# Predictions of a model fitted to DFT for possibly hypothetical materials

Ba₃Pt₂Zn₂ (Immm) | ML-DFT (PBEsol) | energy of formation -0.5 eV per atom
Br₃Cs₂K₅O₂ (I4/mmm) | ML-r2SCAN+rVV10 | energy of formation -1.6 eV per atom
Co2CrSbO6 (R3) | ML-PBE0 | energy of formation -1.7 eV per atom
Ba4Sr2Au (C2/m) | ML-DFT (r2SCAN) | energy of formation -0.2 eV per atom
Al₃F₁₂Sc (I-42m) | ML-DFT (r2SCAN) | energy of formation -3.9 eV per atom
Li₂O₅PdTi (C2/m) | ML-DFT (r2SCAN) | energy of formation -2.0 eV per atom
Al₂Ge₅La₅ (C2/m) | ML-DFT (r2SCAN) | energy of formation -0.8 eV per atom
Ga₉Mg₃Rh₂ (Immm) | ML-DFT (r2SCAN) | energy of formation -0.3 eV per atom